Estimates from a network trained on simulations for known or invented materials (not simulated directly)

With ML-DFT (r2SCAN), we obtain for Ba2CaCrN4 [Pmmn] an average elastic wave velocity v_m of 2.8 km/s.

Calculations on LiZnCr10O16 [P-1, no. 2] with ML-r2SCAN+U yield an average elastic wave velocity v_m of 4.6 km/s.

Calculations on Ni3AuGe [Pm-3m, no. 221] with ML-DFT (r2SCAN) yield an average elastic wave velocity v_m of 2.4 km/s.

Calculations on Sc3Zn2Sn [P41212] with ML-DFT (r2SCAN) yield an average elastic wave velocity v_m of 3.1 km/s.

Calculations on Zr3Mg2Ni4 [P-3m1, no. 164] with ML-DFT (r2SCAN) yield an average elastic wave velocity v_m of 2.8 km/s.

Calculations on ScMgY2 [P4mm, no. 99] with ML-DFT (r2SCAN) yield an average elastic wave velocity v_m of 3.0 km/s.

With ML-r2SCAN+rVV10, we obtain for K2CdSnS4 [I-42m, no. 121] an average elastic wave velocity v_m of 2.4 km/s.

With ML-r2SCAN+rVV10, we obtain for Zn4Se3S [Pnnm] an average elastic wave velocity v_m of 2.7 km/s.

Calculations on YScIn2O6 [R3] with ML-DFT (r2SCAN) yield an average elastic wave velocity v_m of 3.8 km/s.

Calculations on Hf4Pb2C3 [R-3m, no. 166] with ML-DFT (r2SCAN) yield an average elastic wave velocity v_m of 2.4 km/s.

With ML-DFT (r2SCAN), we obtain for Sc2ZrPt9 [P6/mmm, no. 191] an average elastic wave velocity v_m of 2.7 km/s.

Calculations on Rh2Al [I4/mmm] with ML-DFT (r2SCAN) yield an average elastic wave velocity v_m of 3.7 km/s.